| formula | space group | functional | negative of the ratio of the real to the imaginary part of the permittivity at 633 nm |
|---|---|---|---|
| Hf3Zn3N | Fd-3m | ML-r²SCAN | 0.08 |
| Co5Ir3 | P4/mmm | ML-r²SCAN | 0.40 |